Estimates from a network trained on simulations for materials that may not exist:

* TiScRuO₆ (P312), (10-11) slab, from the bulk band edges: ML-HSE electron affinity 5.37 eV
* Sr2CrF8 (C2/m), (101) surface, from the bulk band edges: ML-HSE electron affinity 6.30 eV
* CaVO3 (Cmcm), (010) surface, from the bulk band edges: ML-r2SCAN+U electron affinity 2.85 eV
* Sr₇Ca₂O₉ (P2/m), (201) slab, from the bulk band edges: ML-HSE electron affinity -0.19 eV
* BaCu(PO4)Cl (P21/c), (100) surface, from the bulk band edges: ML-r²SCAN electron affinity 4.85 eV
* zirconium(IV) oxide (P2₁/c), (10-1) slab, from the bulk band edges: ML-r²SCAN electron affinity 2.66 eV
* LaAgTe₂ (P3m1), (10-12) slab, from the bulk band edges: ML-HSE electron affinity 3.35 eV
* RaBiBS₄ (C2/m), (100) slab, from the bulk band edges: ML-HSE electron affinity 3.05 eV
* Mg₃CdSe₄ (P-43m), (100) slab, from the bulk band edges: ML-r2SCAN+rVV10 electron affinity 3.98 eV
* CsYW₂O₈ (C2/c), (101) slab, from the bulk band edges: ML-HSE electron affinity 2.56 eV
* SmFeSe3 (P-1), (010) surface, from the bulk band edges: ML-r²SCAN (remark: 4f levels left out) electron affinity 5.04 eV
* Ta₂Co₂InSb (I-42d), (112) slab, from the bulk band edges: ML-HSE electron affinity 3.44 eV